Estimated by a model fitted to DFT

1. Nb-terminated Nb2AlC (0001)–TiAl (101) interface: estimated r²SCAN+rVV10 (remark: this method has passed no lab check, and failed one on pairs that react) work of separation 4.4 J m-2
2. P-62m Pd2Si(0001) on Pm-3m ScRh3(111): estimated r²SCAN+rVV10 work of separation 3.65 J m-2